Properties predicted by machine learning for known or invented materials (not first-principles results):

crystal; space group; functional; plasma frequency [eV]
Au9Ga2Sb; P4/mmm; ML-DFT-r2SCAN; 5.9